Output of a DFT surrogate.

[ML-r2SCAN] Ir3Tc on amorphous ZrO2 with 2 O/nm² between them (remark: a learned potential made the glass): rigid work of separation = 2.4 J m⁻²